These calculated values have been blurred a little, so none is exact

{"formula": "YF3", "sg": "Pnma", "case": "interstitial nickel (Ni_{i}) diffusion, orthorhombic, net charge 0", "xc": "approximate HSE06", "migration energy (Em) parallel to [0 1 0] [eV]": 1.12}
{"formula": "wurtzite GaN", "sg": "P63mc", "case": "Be_{Ga}-P_{N} pair", "xc": "approximate HSE06", "remark": "Be_Ga–P_N(+5) can rearrange into a lower defect; Be_Ga–P_N(+5) has rearranged away from the named sites; Be_Ga–P_N(+5) may not be converged; Be_Ga–P_N can rearrange into a lower defect", "(5+/1+) CTL above the VBM [eV]": 0.35}
{"formula": "beta-Si3N4", "sg": "P63/m", "case": "C_{N}-Si_{N} pair", "xc": "approximate HSE06", "Eb (Fermi level in the middle of the gap, positive if bound) [eV]": 2.76}
{"formula": "BAs", "sg": "F-43m", "case": "interstitial iron (Fe_{i}) diffusion, zinc-blende, net charge 0, unpaired electrons: 2", "xc": "approximate r2SCAN", "migration barrier in all three dimensions [eV]": 1.98}